Read every value below as a machine-learned estimate of what the stated method would give, not as a calculation or measurement. Some random noise has been added.

For Si on O's site next to interstitial O in HfO2 (Pca21), the complex binding energy (positive = bound) for neutral defects at the surrogate HSE level of theory is 3.7 eV.
Property: binding energy (energy released when two neutral defects form a neutral pair); system: a defect pair in single-layer WSe₂ with antimony on the W sublattice next to scandium occupying one W site; surrogate HSE value: 1.0 eV.
The predicted Eb for neutral defects (isolated defects minus complex) for interstitial Mn next to interstitial Zn in alpha-SnO (P4/nmm), using surrogate HSE, is 0.5 eV.
Our surrogate HSE estimate of the binding energy for neutral pair from neutral constituents (> 0 is attractive) for a nearest-neighbor Ptᵢ–Ptᵢ pair in wurtzite beryllia is 3.7 eV.
The pairing energy for neutral defects (> 0 is attractive) for a vacancy of La next to Ti on La's site in rhombohedral LaAlO3 (R-3c), according to surrogate HSE, is 3.8 eV.
For reference, the surrogate HSE binding energy (neutral pair from neutral constituents, positive = bound) for a substitutional platinum impurity at the indium site adjacent to interstitial boron in IGZO (InGaZnO4) (#10, an ordered alloy) is 1.0 eV.
The value we adopt for the surrogate HSE complex binding energy (neutral defects, energy released on pairing) of a pair made of B in an interstitial position and a Na dopant on a Cu site (B_i–Na_Cu) in cuprite (dicopper oxide) is 0.98 eV.
The surrogate HSE result for the complex binding energy (positive if bound) for neutral pair from neutral constituents of the complex formed by nitrogen at the oxygen position and a scandium interstitial defect in α-tin monoxide is 0.92 eV.
Question: For the (S_Te–As_Te) defect complex in zinc-blende CdTe (F-43m), what is the association energy for neutral defects (isolated defects minus complex) in surrogate HSE? Answer: -0.3 eV.
For reference, the surrogate HSE binding energy Eb (neutral defects, energy released on pairing) for platinum at an interstitial site adjacent to a selenium atom occupying an arsenic lattice site (Pt_i–Se_As) in cubic AsB (F-43m) is 1.34 eV.
Note that the surrogate HSE binding energy (positive if they attract) (between neutral defects) for Ca on Hf's site next to Cr on Hf's site in monoclinic HfO2 (P21/c) is 1.5 eV.
We consider a defect pair of an interstitial manganese atom and an interstitial molybdenum atom in 4H-SiC, for which the surrogate HSE pairing energy (neutral pair from neutral constituents, isolated defects minus complex) is about 2.0 eV.
The predicted complex binding energy for neutral defects (energy released on pairing) for the C(i)-Ta(Ca) associate in fluorite calcium fluoride, using surrogate HSE, is 5.4 eV.
What does surrogate HSE give for the pair binding energy (neutral pair from neutral constituents, positive means attraction) of a vacancy–magnesium defect pair (v_N–Mg_N) in sinoite (disilicon dinitride oxide)? 2.21 eV.
Surrogate HSE puts the pair binding energy (neutral pair from neutral constituents, energy cost of separating the pair) for the Fe–Ba complex (Fe$_{\mathrm{i}}$–Ba$_{\mathrm{Si}}$) in beta-silicon nitride at 7.0 eV.
The binding energy Eb (positive if bound) for neutral defects that surrogate HSE assigns to P on O's site next to interstitial H in HfO2 (Pca21) is 3.0 eV.
Question: For the Cu–N complex (Cu_In–N_i) in zinc-blende indium monophosphide (F-43m, no. 216), what is the binding energy (positive if they attract) (between neutral defects) in surrogate HSE? Answer: 1.59 eV.
